Estimated by a model fitted to DFT

At the estimated r²SCAN+rVV10 level, the Mo3Te4(01-12)/PdAs2(110) interface shows a work of separation of 0.83 J/m2.
At the estimated r²SCAN+rVV10 level, the FeNi3(110)/BiGaO3(100) interface (remark: this method failed a lab check: work of separation) shows a work of separation of 1.7 J/m2.
According to estimated r²SCAN+rVV10, the CdGeAs2(101)/TlI(010) interface has a work of separation of 0.26 J/m2.
According to estimated r²SCAN+rVV10, the K2PtS2(001)/Sr3P2O8(0001) interface has a work of separation of 0.57 J/m2.